Surrogate-model predictions

The Si(Hf)–K(i) pair in monoclinic hafnium dioxide was studied in estimated hybrid DFT (HSE06), where its pair binding energy (energy released on pairing) for E_F at the CBM equals 1.06 eV.

Within surrogate hybrid DFT (HSE06), the Sb(Ga)–Y(Ga) pair in monoclinic gallia is found to have a pair binding energy (energy released on pairing) for Sb(Ga)²⁺ + Y(Ga)⁰ -> (Sb(Ga)-Y(Ga))²⁺ of 0.04 eV.